{"formula": "triclinic Sn2FeWO6", "sg": "P1", "case": "at 300 K", "xc": "ML-r²SCAN+U", "C_V [MJ/(m³ K)]": 2.41}